About these data: all values are estimated by a machine-learned model of the named method and are neither calculated nor measured. Some random noise has been added.

The ML-HSE06 prediction for the binding energy (neutral pair from neutral constituents, positive if bound) of the Fe_i–Ni_i center in diamond cubic elemental silicon (#227) is 1.2 eV.
Within the ML-HSE06 approximation, the binding energy (positive if they attract) (between neutral defects) for a defect pair of a substitutional Mo impurity and a F interstitial (Mo_Ge–F_i) in diamond-cubic germanium takes the value about 1.43 eV.
Applied to W(110) on WSi2(110) with F at a coverage of 0.60 ML between them (remark: this method has passed no lab check, and failed one on pairs that react), ML-r²SCAN+rVV10 gives the relaxed work of separation (cost per unit area of detaching the film, with the impurity on the more favourable face) as 1.22 J/m2.
Checked the ML-r²SCAN+rVV10 relaxed film-substrate work of separation for an interface holding 1/3 ML of N between Re(0001) and YVO4(100) (remark: this method failed a lab check: a work of adhesion's change between two substrates) and got 1.2 J/m2.
The ML-r²SCAN+rVV10 number for the relaxed separation energy per unit area of an interface holding Mg at 8.9 atoms per nm² between In(101) and La-terminated La2SiO5(010) (remark: this method failed a lab check: a work of adhesion's change between two substrates) is 1.2 J/m2.
The ML-HSE06 prediction for the complex binding energy (> 0 is attractive) for neutral defects of a defect pair of a substitutional Ti impurity at the La site and a substitutional Ti impurity at the Al site (Ti_{La}–Ti_{Al}) in rhombohedral lanthanum aluminum oxide (R3̄c, rhombohedral) is about 0.8 eV.
At the ML-r²SCAN level, the solute segregation energy (energy with the dopant at its preferred interface site less that with it in the semiconductor) for one Cr atom in an interstitial position in the interfacial region of CoAl/Si(100) (remark: an idealized interface) is -1.7 eV.
In this work, the E_b for neutral pair from neutral constituents (energy cost of separating the pair) for a Co_i-C_i pair in diamond-cubic Ge (Fd-3m) at the ML-HSE06 level is 1.3 eV.
The ML-HSE06 number for the binding energy of the added interstitial of a vacancy whose nearest neighbours include four Zn in Si after capturing the Zn interstitial (remark: all defects neutral) is about 3.1 eV.
If you need the interface segregation energy (lowest-energy interface site minus semiconductor bulk site) for Be at a site normally held by Si at the Mg/Si(111) interface (remark: an idealized interface), ML-r²SCAN gives -1.33 eV.
The entry for the Hf_{Zr}-Bi_{Zr} associate in zircon-type ZrSiO₄ records the ML-HSE06 binding energy for neutral pair from neutral constituents (energy cost of separating the pair) as 0.6 eV.
The entry for the Ca_Ti-Li_i associate in anatase titanium dioxide (I41/amd, No. 141) records the ML-HSE06 binding energy E_b (isolated defects minus complex) for neutral defects as 3.5 eV.
